* Mo$_3$Cl$_3$F$_{23}$ [Amm2, #38]: ML-HSE06 predicted band gap E$_g$ 3.86 eV
* Ca3La7Cu7Sb8 [C2]: ML-r2SCAN+rVV10 (remark: without LO-TO splitting) ω$_{max}$(Γ) 194 cm⁻¹
* ZrZnSi$_2$O$_7$ [C2, #5], Zn_Zr + Zr_Zn antisite pair, charge: 0: ML-r2SCAN energy required to interchange two atoms on nearby lattice sites 1.20 eV
* Al$_3$MnNb$_{12}$ [Pmmm, #47]: ML-r2SCAN G-modulus 68 GPa
* lithium cobaltate [R$\bar{3}$m, #166]: ML-r2SCAN optical permittivity ε$_{opt}$ 5.82
* amorphous Si55Al27Ti18 oxynitride with 28% N: ML-r2SCAN (remark: a learned potential made the glass) ε$_s$ 8.5
* Al$_6$GaBa$_8$AgO$_{24}$ [P$\bar{6}$m2, #187]: ML-r2SCANh formation energy -2.73 eV atom⁻¹
* monolayer ZrS$_2$ contacted by HfSiS: ML-r2SCAN+rVV10 with HSE06 band edges (remark: this method failed a lab check) n-SBH 0.26 eV
* KCr2VO6 [P63/mcm]: ML-r2SCAN+U bulk modulus B 76 GPa
* Rh$_3$BiIn$_6$La$_3$ [Cm, #8]: ML-r2SCAN ω$_p$ 2.81 eV
* Mg$_2$Au on top of ZnO (0001): ML-r2SCAN with HSE06 band edges (remark: this method failed a lab check) n-SBH -0.51 eV
* Sn$_2$CaMgAs$_4$ [P2$_1$2$_1$2$_1$, #19]: an ML model of an optimally tuned hybrid with spin-orbit coupling predicted band gap E$_g$ 1.22 eV
* a-SiO$_2$-MgO-TiO$_2$ (22 mol% MgO and 12 mol% TiO$_2$, balance SiO$_2$): an ML model of a learned potential density (d) 2.46 g/cm^3
* La2RuGa [R3m]: ML-r2SCAN+rVV10 predicted band gap E$_g$ 0.00 eV
* Sc$_4$BN$_5$ [P2$_1$, #4], temperature: 300: ML-r2SCAN mean κ$_{lat}$ at 300 K with no phonon–isotope scattering (r2SCAN phonon BTE) 9.2 W/m·K
* Gd2Zn7B3 [Immm]: ML-r2SCAN predicted band gap E$_g$ 0.00 eV
* NiMn$_3$Ta$_2$ [R$\bar{3}$m, #166]: ML-r2SCAN formation energy -0.13 eV atom⁻¹
* Ca$_4$Sb$_2$O [I4/mmm, #139]: ML-r2SCAN+rVV10 formation energy -1.88 eV atom⁻¹
* ScSr$_2$SbS$_5$ [Cc, #9]: ML-HSE06 predicted band gap E$_g$ 2.20 eV
* RuCoMgO$_6$ [I$\bar{4}$2m, #121]: ML-PBEsol+U (remark: without LO-TO splitting) ω$_{max}$(Γ) 763 cm⁻¹
* Ir$_8$Mn$_2$MgCa [P$\bar{3}$m1, #164]: ML-r2SCAN ω$_p$ 2.79 eV
* NiRhMnSc [F$\bar{4}$3m, #216]: ML-r2SCAN ω$_p$ 4.61 eV
* Ca6AuN [C2/m], Ca and N on each other's sites, charge: 0: ML-r2SCAN energy required to interchange two atoms on nearby lattice sites 3.95 eV
* Sn$_3$RbF$_{11}$ [P4$_2$/mcm, #132]: ML-r2SCAN (remark: without LO-TO splitting) ω$_{max}$(Γ) 610 cm⁻¹